tetragonal CaCsP (P4/nmm), P on the Ca site (PCa) by ML-DD-RSH-CAM (remark: further charges may be stable) → trap level Et − Ev (0/−1) 1.9 eV
tetragonal Zn₂CdMgSe₄ (I4̄2m) by ML-r2SCAN+rVV10, quasi-harmonic to first order → mean linear thermal expansion coefficient at 300 K from r2SCAN 6 ppm/K
CaMg3In9 (C2/m) by ML-r²SCAN → plasma frequency ωp 5.9 eV
tetragonal Ca₂GeSiN₄ (I4̄), substitutional Al impurity at the Ge site (AlGe) by ML-r2SCAN with HSE06 band edges (remark: further charges may be stable) → trap level Et − Ev (0/−1) 0.8 eV
monolayer HfSe₂ in contact with Cu(100) by ML-r2SCAN+rVV10 → Wad (unrelaxed) 0.9 J/m2
orthorhombic FeScSb (Pnma) by ML-r²SCAN → mean linear CTE at 300 K 13 ppm/K
InAs₁₋ₓPₓ (x = 0.6875)/InP heterojunction on GaAs(001) by ML-HSE06 + spin-orbit coupling (remark: this method failed a lab check) → band offset VBM(InAs₀.₃₁₂₅P₀.₆₈₇₅) − VBM(InP) 0.2 eV
hexagonal LaGa₂(101̄1)/rutile CoF₂(100) interface by ML-r2SCAN+rVV10 with HSE06 band edges (remark: this method failed a lab check) → Schottky barrier height for electrons 2.1 eV